Neither calculated nor measured, every value below is a machine-learned model's estimate of what the named method would find. Some random noise has been added.

For a system consisting of an interstitial Cu atom in the interfacial region of V3Ge (relaxed from COD 1538974)/SiGe(001) (remark: an idealized interface), the ML-estimated r2SCAN interface segregation energy (lowest-energy interface site minus semiconductor bulk site) is -2.23 eV.
Result for the RuAl(110)/rhombohedral perovskite-type LaAlO3(10-14) interface after the addition of 12.3 atoms/nm² of F (remark: this method failed a lab check: a work of adhesion's change between two substrates), ML-estimated r2SCAN+rVV10 level, impurity-modified work of separation: 1.57 J/m2.
What does ML-estimated HSE06 give for the binding energy (energy released when two neutral defects form a neutral pair) of the first-neighbour pair formed by an extra Mn atom between lattice sites and the Ge monovacancy in germanium? 3.5 eV.
Checked the ML-estimated HSE06 binding energy (cost of moving the two defects far apart, all species neutral) for Pt at a site normally held by Si and the Zr interstitial side by side in Si and got about 1.8 eV.
System: Ga at a site normally held by Si sitting between the Ni3Sn4 film and the Si(001) surface (remark: an idealized interface); functional: ML-estimated r2SCAN; segregation energy (negative when the best interface site is more stable than a site inside the semiconductor): about -1.1 eV.
The predicted pair binding strength (energy by which the neutral pair lies below its separate neutral constituents) for the 1NN complex of substitutional Au on the W site with one B atom adsorbed on the sheet in monolayer WSe2, using ML-estimated HSE06, is about 2.6 eV.
For reference, the ML-estimated r2SCAN segregation energy (minimum dopant energy over interface sites minus its energy within the semiconductor) for ZrNi3 (relaxed from COD 1523228) on Si(001) with the Li_i defect at the interface (remark: an idealized interface) is -0.7 eV.
Within the ML-estimated r2SCAN approximation, the interfacial segregation energy for a single Nb interstitial sitting between the alpha-FeSi2 film and the Ge(001) surface (remark: an idealized interface) takes the value -3.52 eV.
This section concerns a film of Ag(111) on TaN-ended ε-Fe2N-type Ta2N(-12-11) with C impurities at 6.9e14 cm⁻² at the interface (remark: this method has passed no lab check, and failed one on pairs that react), whose work of separation (relaxed separated slabs minus the joined interface, per unit area, with the impurity on its preferred side) in ML-estimated r2SCAN+rVV10 is about 1.6 J/m2.
With exchange and correlation described by ML-estimated r2SCAN, the dopant segregation energy (best interface site relative to the semiconductor interior, negative if the interface is preferred) for NiSi2 on SiGe(110) with In at a site normally held by Si at the interface (remark: an idealized interface) is -0.6 eV.
For a layer of Pb(001) on a substrate of TaSi2(10-11) (C40 structure) with Cl at 1.22 monolayer coverage sandwiched between them (remark: not checked against measurements), the work of separation (relaxed, with the impurity staying on whichever surface gives the lower energy) expected from ML-estimated r2SCAN is 0.3 J/m2.
For an extra vanadium atom between lattice sites paired with substitutional Sr on the Al site at nearest-neighbour distance in α-Al2O3, the binding energy (separated minus paired, all defects neutral) at the ML-estimated HSE06 level of theory is 6.7 eV.
Question: For the N interstitial at the buried interface of EuSi2-covered Si(001) (remark: an idealized interface), what is the minimum segregation energy (interface minus semiconductor interior, at the most favourable site) in ML-estimated r2SCAN? Answer: -2.9 eV.
This section concerns Bi(0001) on Mo-ended SrMoO3(001) (cubic perovskite structure) with Cl at an areal density of 10.0 nm^-2 between them (remark: this method has passed no lab check, and failed one on pairs that react), whose work of separation (relaxed separated slabs minus the joined interface, per unit area, with the impurity on its preferred side) in ML-estimated r2SCAN+rVV10 is about 1.1 J/m2.
Using ML-estimated r2SCAN, we find that the best-site segregation energy for Zn at a site normally held by Si at the interface between Pd2Si (Fe2P type) and SiGe(110) (remark: an idealized interface) is -1.1 eV.
Within the ML-estimated HSE06 approximation, the complex binding energy (sum of the two neutral formation energies minus that of the neutral pair) for the nearest-neighbour configuration of Sb at a site normally held by O and one Ga atom in place of a host Y atom in Y2O3 takes the value about 1.8 eV.
